# Machine-learning estimates for known or invented materials

Mg0.5625Cd0.4375S–Ge0.40625Si0.59375 heterointerface, strained to GaAs (001) by ML-HSE06 + spin-orbit coupling (remark: this method failed a lab check) -> conduction band offset of Si0.59375Ge0.40625 with respect to Cd0.4375Mg0.5625S -0.14 eV